ML estimates for materials that may not exist

[ML-DFT-HSE06] orthorhombic Mn1 O6 Pd1 Pt2(010) surface (space group Cmmm, orthorhombic), from the bulk band edges: ionization potential (IP) = 5.8 eV
[ML-r²SCAN+rVV10 with HSE06 band edges] SnSb2Te4 (0001)/WSe2 (0001) stack: band offset VBM(SnSb2Te4) − VBM(WSe2) = 0.4 eV